Surrogate-model predictions

{"compound": "cubic Ti₃AlN(111)/trigonal Tm₂O₂S(0001) interface", "method": "ML-predicted r2SCAN+rVV10", "remark": "this method failed a lab check: work of separation", "separation work [J/m^2]": 2.6}
{"compound": "Pm-3m TbHg(100) on Pm-3m TbMg(100)", "method": "ML-predicted r2SCAN+rVV10", "separation work [J/m^2]": 3.1}
{"compound": "I41/a SrMoO4(112) on I-42d SiO2(110)", "method": "ML-predicted r2SCAN+rVV10", "separation work [J/m^2]": 1.4}
{"compound": "tetragonal CoPt(100)/hexagonal Zr₅Si₃(101̄1) interface", "method": "ML-predicted r2SCAN+rVV10", "separation work [J/m^2]": 4.4}